According to ML-hybrid DFT (HSE06), Sc4C2SCl (R-3m) has an estimated electronic band gap of 0.00 eV.
According to ML-hybrid DFT (HSE06), IrPbCuHgS4 (I-4) has an estimated electronic band gap of 0.59 eV.
According to ML-DD-r2SCANH with spin-orbit coupling, HgTh(AlO3)2 (Cmme) has an estimated electronic band gap of 4.39 eV.
According to ML-hybrid DFT (HSE06), C15H9Br2NO3 (Fdd2) has an estimated electronic band gap of 3.48 eV.
At the ML-hybrid DFT (HSE06) level, Ti5OsNb18O36 (P3) shows an estimated electronic band gap of 0.81 eV.
According to ML-hybrid DFT (HSE06), Ba11ZnV24O72 (Pm) has an estimated electronic band gap of 4.21 eV.
At the ML-DD-RSH-CAM with spin-orbit coupling level, Ca2ZnBiAs (P21/m) shows an estimated electronic band gap of 0.67 eV.
At the ML-hybrid DFT (HSE06) level, ordered CdSnAs0.5Sb1.5 (C2) shows an estimated electronic band gap of 0.11 eV.
At the ML-hybrid DFT (HSE06) level, Sr2Mg8In4SN10 (C2/m) shows an estimated electronic band gap of 2.09 eV.
According to ML-hybrid DFT (HSE06), NbCrGeO6 (P42nm) has an estimated electronic band gap of 3.44 eV.
At the ML model of an optimally tuned hybrid with spin-orbit coupling level, AlGeS (P-3m1) shows an estimated electronic band gap of 1.30 eV.
At the ML-hybrid DFT (HSE06) level, KGaBr4 (Pnna) shows an estimated electronic band gap of 4.74 eV.